O12Tm4Zr3 (P-1), vanadium replacing Tm; ML-r2SCAN with HSE06 band edges (remark: further charges may be stable; 4f levels left out); transition level above valence band (+1/0) 2.8 eV